Rough figures, taken from calculations and perturbed at random.

Next is a vertical BiOBr/GaS heterostructure of monolayers (remark: this method failed a lab check: barrier for holes), where approximate r2SCAN+rVV10 with HSE06 band edges puts the hole barrier from the lower sheet into the upper at about 1.34 eV.
The approximate r2SCAN+rVV10 with HSE06 band edges value of the hole barrier from the lower sheet into the upper for a vertical MoTeS/PtS2 heterostructure of monolayers (remark: this method failed a lab check: barrier for holes) is about -0.95 eV.
For BiOCl on ZrNBr (remark: this method failed a lab check: barrier for holes), the hole barrier from the lower sheet into the upper at the approximate r2SCAN+rVV10 with HSE06 band edges level of theory is about 1.22 eV.
Approximate r2SCAN+rVV10 with HSE06 band edges predicts the hole barrier from the lower sheet into the upper for a vertical InOBr/PtO2 heterostructure of monolayers (remark: this method failed a lab check: barrier for holes) to be -0.5 eV.
Note that the approximate r2SCAN+rVV10 with HSE06 band edges hole barrier from the lower sheet into the upper for a vertical PdS2/ZrSe2 heterostructure of monolayers (remark: this method failed a lab check: barrier for holes) is about -0.33 eV.
